| Formula | Space group | Case | Method | Remark | Result |
|---|---|---|---|---|---|
| HfZrRhCr | F-43m | - | ML-r2SCAN | - | λ × ρ_0 13 ×10⁻¹⁶ Ω m² |
| Au7Re5 | C2/m | - | ML-r2SCAN | - | reflectance at a wavelength of 650 nm 62 % |
| KFeH4As4O14 | P-1 | - | ML-HSE06 | - | n_max − n_min 0.06 |
| CaSc3Mg8 | R3m | - | ML-r2SCAN | - | best-axis ρλ 15 ×10⁻¹⁶ Ω m² |
| BaRaSr10S12 | C2/c | at 300 K | ML-r2SCAN+rVV10 | - | κ_L at 100 nm grain size 2.7 W/mK |
| tetragonal molybdenum dioxide (100)/orthorhombic phosphorus (010) | - | - | ML-r2SCAN+rVV10 with HSE06 band edges | this method failed a lab check | barrier height Φ_Bp -0.2 eV |
| I-42m Zr3GeO8(001) on R-3m KErTe2(0001) | - | - | ML-r2SCAN+rVV10 with HSE06 band edges | 4f levels left out | conduction band offset of the film with respect to the substrate -1.4 eV |
| Ag2PdGa2 | P4/mbm | - | ML-r2SCAN | - | ε_2 at 2 eV excluding the intraband (Drude) term 24 |
| Ni5Zn2Sn | I4/mmm | - | ML-r2SCAN | - | ε_2 at 1 eV excluding the intraband (Drude) term 39 |
| Pt3CrS6 | R-3 | - | ML-r2SCAN | - | atomization energy per atom 4.4 eV atom⁻¹ |
| Ta2VSi6 | R3m | - | ML-r2SCAN | - | imaginary permittivity ε″ at 633 nm 20 |
| Ba2ScPO6 | Fm-3m | at a temperature of 300 K | ML-r2SCAN | - | κ_L at 100 nm grain size 6 W/mK |